# Estimates from a network trained on simulations for materials that may not exist

When cubic ordered Ga₀.₈₇₅Al₀.₁₂₅P [F4̄3m] is calculated with ML-r2SCAN+rVV10 and r2SCAN, the polaronic binding energy of a conduction electron is 12 meV.
When cubic gold magnesium manganese phosphide (Au₃Mg₂Mn₃P₆) [I4̄3m] is calculated with ML-r2SCAN, the polaronic binding energy of a conduction electron is 12 meV.
We ran ML-r2SCAN on orthorhombic beryllium cadmium sulfide (BeCd₂S₃) [Cmc2₁] and found that its polaronic binding energy of a conduction electron is 26 meV.
When Be4Cd3HgTe8 [P-1] is calculated with ML-r2SCAN, the polaronic binding energy of a conduction electron is 14 meV.
When HfSe2S [P21/m] is calculated with ML-r2SCAN+rVV10 and r2SCAN, the polaronic binding energy of a conduction electron is 16 meV.
We ran ML-r2SCAN+rVV10 and r2SCAN on K4Mg3Ga6Si3As2P14 [C2/m] and found that its polaronic binding energy of a conduction electron is 24 meV.
We ran ML-r2SCAN+rVV10 and r2SCAN on hexagonal Ba₃Sr₃As₄P₂ [P6̄2m] and found that its polaronic binding energy of a conduction electron is 20 meV.
We ran ML-r2SCAN+rVV10 and r2SCAN on Be4TeS3 [I-42m] and found that its polaronic binding energy of a conduction electron is 31 meV.
We ran ML-r2SCAN+rVV10 and r2SCAN on monoclinic Zn₁₆Hg₅P₆S₃₆ [P2₁/c] and found that its polaronic binding energy of a conduction electron is 33 meV.
We ran ML-r2SCAN on orthorhombic scandium zirconium oxide (Sc₂ZrO₅) [Cmcm] and found that its polaronic binding energy of a conduction electron is 253 meV.
When tetragonal Be₃Cd₃Sb₈Te₁₂S₆ [I4̄2d] is calculated with ML-r2SCAN, the polaronic binding energy of a conduction electron is 16 meV.
We ran ML-r2SCAN+rVV10 and r2SCAN on monoclinic P₂SeS₂ [P2₁/c] and found that its polaronic binding energy of a conduction electron is 12 meV.